Estimates from a network trained on simulations for possibly hypothetical materials.

At the ML-r²SCAN level, a (11̄2)-oriented CuO₉S₂Ti surface (P1̄) shows an ionization energy of 8.05 eV. According to ML-r²SCAN, glassy W₀.₆₉Ba₀.₃₁O₀.₉₇N₀.₉₄ (remark: a learned potential made the glass) has a static dielectric constant of 14.8. At the ML-r2SCAN, from the Fermi surface level, AlNi₃Ta₃V (P4mm) shows a mean plasma frequency of 3.52 eV. At the ML-r²SCAN level, melt-quenched amorphous Fe₅₄Co₂₀Mo₁₂B₁₄ (at.%) (remark: a learned potential made the glass) shows a formation energy of 0.11 eV/atom. At the ML-r²SCAN level, Al₄NiSc₅ (P4/mmm) shows a shear modulus of 45.3 GPa. At the ML-r²SCAN level, an amorphous SiO₂/HfO₂ gate stack with 75% P–25% Ho oxide dipole layer (remark: a learned potential made the glass; this method failed a lab check; the HfO2 is largely crystalline) shows a threshold shift of -0.399 V. According to ML-r2SCAN+rVV10, trigonal MgBr₂(0001) on monoclinic TiS₃(101) (remark: this method failed a lab check) has a work of separation of 0.20 J/m². According to ML-r²SCAN, Hf₃InPd₄ (P4/mmm) has a plasma frequency of 4.47 eV.